Estimates, from a fitted model

ML-estimated electronic dielectric constant
RbIn(SO₄)₂ is 2.55
As13C6S is 7.3
CaMg₅Si₃ is 13.6
V4MnS8 is 12.7
ScTeAsSe₂ is 13.0
K₃AlBiF₉ is 2.28
RbGaO₂ is 2.90
SrLaBO₄ is 3.54